an ML model of a dielectric-dependent hybrid + SOC gives SrZr0.25Hf0.75O3/SrHf0.25Ti0.75O3 on LaAl0.25Sc0.75O3(001) (remark: this method failed a lab check) a valence band offset of SrZr₀.₂₅Hf₀.₇₅O₃ with respect to SrHf₀.₂₅Ti₀.₇₅O₃ of -0.58 eV.
ML-DFT (r2SCAN) predicts that Al/Cu site exchange in Ag₆Cu₄Al₃ (Pmmn) (charge: 0) has an E_f (close antisite pair) of 0.08 eV.